Surrogate-model predictions

## cubic Pt(110) deposited on orthorhombic BaAg$_{2}$(011)
surrogate r2SCAN+rVV10 results
separation work: 2.71 J/m^2